Predictions of a model fitted to DFT for materials that may not exist (not first-principles results):

With ML-DFT (r2SCAN), we obtain for the InOPSr(01-12) surface [R-3m] (from the bulk band edges) an ionization potential (IP) of 3.95 eV.

With ML-DFT (r2SCAN), we obtain for the Ag6CaSr(051) surface [Pmm2] an electron work function of 3.22 eV.

Calculations on Fe2O3Sr [Cmmm] with ML-GW (G0W0 from r2SCAN) yield a predicted bandgap energy of 1.38 eV.

Calculations on CdMnO3 [R-3] with ML-HSE06+D3 yield a predicted bandgap energy of 3.18 eV.

Calculations on Cr(110)/MgAl2O4(001) with ML-r2SCAN+rVV10 with HSE06 band edges yield an electron Schottky barrier of 2.68 eV.

Calculations on Sb(0001)/Hf-terminated SrHfO3(010) with ML-r2SCAN+rVV10 with HSE06 band edges yield an electron Schottky barrier of 3.36 eV.

Calculations on Cl substituting for S (Cl_S) in Cs2MoS4 [Pnma] with ML-hybrid DFT (HSE06) (remark: further charges may be stable) yield a charge-state transition level (+1/0) referenced to the VBM of 1.66 eV.

With ML-DFT (r2SCAN), we obtain for CrF10Kr2 [R-3m] a predicted bandgap energy of 1.00 eV.

With ML-RPBE, we obtain for the NZn3(001) surface [Pmmn] a carbon adsorption energy calculated with the RPBE functional of 3.53 eV.

With ML-DFT (r2SCAN), we obtain for N4Nb2Ni [Fd-3m] a Drude plasma frequency of 1.88 eV.

Calculations on a Si vacancy (V_Si) in Ge3S6Si2SnTe3 [Pmm2] (defect formation energy minimized over growth conditions) with ML-r2SCAN+rVV10 with HSE06 band edges (remark: further charges may be stable) yield a formation energy with the Fermi level at midgap of 1.36 eV.

Calculations on Al3As3Ge2 [R32] with ML-DFT (r2SCAN) yield a static relative permittivity of 12.4.

Calculations on Fe/Mn site exchange in B4Fe3Mn [Pm] (charge: 0) with ML-DFT (r2SCAN) yield a defect formation energy E_form of a closely spaced antisite pair of -0.05 eV.

Calculations on a-Fe76Al15B9 with ML-DFT (r2SCAN) (remark: a learned potential made the glass; the modulus is about 15% above a fully relaxed glass's) yield a Young's modulus E of 145 GPa.

With ML-DFT (r2SCAN), we obtain for amorphous SiO2/HfO2 with an oxide layer of 50% La and 50% U (remark: a learned potential made the glass; this method failed a lab check; the HfO2 is largely crystalline) a threshold voltage shift of -0.327 V.

Calculations on K4Na2O24V9 [P4bm] with ML-DFT (r2SCAN) yield a CBM effective mass of 15.8 mₑ.